However they are worded, all statements below give machine-learned estimates of the named method's results, not calculations or measurements. Some random noise has been added.

For a system consisting of the Ag(001)/Al-ended 211 MAX-type Ti2AlC(0001) boundary decorated with P at a coverage of 2/3 ML (remark: not checked against measurements), the ML-r2SCAN work of separation after relaxation is 1.16 J/m².
With the ML-r2SCAN+rVV10 functional, the work of separation for Bi(0001) in contact with Ti2N(101) (anti-rutile structure) across an interface containing 6.2e14 atoms/cm² of F (remark: this method has passed no lab check, and failed one on pairs that react) works out to 0.6 J/m².
The work of adhesion (energy per area to part the interface into relaxed surfaces, leaving the impurity where the energy is lower) that ML-r2SCAN assigns to Ru(0001) on β-silicon nitride-type Si3N4(10-10) with 4.5 atoms of C per square nanometre trapped beneath the film (remark: not checked against measurements) is 2.0 J/m².
Based on ML-r2SCAN, the relaxed work of adhesion for the Ga(010)/polar orthorhombic hafnia-type ZrO2(110) interface after the addition of 1.08 ML of F (remark: not checked against measurements) is estimated at 1.9 J/m2.
